About these data: all values are estimated by a machine-learned model of the named method and are neither calculated nor measured. Some random noise has been added.

In the case of a vacancy whose nearest neighbours include two As and two Se in Si, the full dissociation energy (cost of separating the cluster into a vacancy and individual dopants, all neutral) from estimated HSE06 is 9.02 eV.
For a pair of adjacent defects in SiGe, ordered as zinc blende (the real alloy is random) comprising the N-on-Ge substitution and a single vanadium interstitial, the estimated HSE06 association energy (energy released on pairing, with all species neutral) is 2.6 eV.
For the nearest-neighbour configuration of Y at a site normally held by Ge and substitutional Zn on the Ge site in germanium (remark: all defects neutral), estimated HSE06 gives the defect-defect binding energy as 0.96 eV.
In the case of a pair of adjacent defects in silicon comprising Ba at a site normally held by Si and W at an interstitial site, the binding energy (energy released when two neutral defects form a neutral pair) from estimated HSE06 is 2.3 eV.
Entry for a single Li atom replacing Ge directly beside Ni at a site normally held by Si in SiGe (remark: all defects neutral): estimated HSE06 pair binding energy = about 1.73 eV.
Note on a single Zr interstitial bound to a complex of one vacancy and one Be on adjoining lattice sites in silicon: neutral-interstitial binding energy with estimated HSE06 is 4.3 eV.
The estimated HSE06 prediction for the binding energy (separated minus paired, all defects neutral) of Ru occupying one Si site and the Cr_Si substitutional defect in adjacent positions in the Si (Fd-3m) lattice is 1.6 eV.
Note on a single AsBi3V defect in Ge: total association energy (energy released when the vacancy and all dopants come together, all species neutral) with estimated HSE06 is 6.62 eV.
System: germanium with a substitutional Ni atom sitting right next to Li occupying one Ge site; functional: estimated HSE06; pair stabilization energy (energy saved by combining two neutral defects into a neutral complex): 0.9 eV.
We report the estimated HSE06 defect-pair binding energy for SiGe, ordered as zinc blende (the real alloy is random) with the Br_Ge substitutional defect sitting right next to a vacant Si site (remark: all defects neutral) as 3.20 eV.
[estimated HSE06] The trap binding energy (last interstitial only, all species neutral, positive if trapped) for the Pt_i defect bound to a vacancy with four Bi on neighbouring lattice sites in silicon is 0.63 eV.
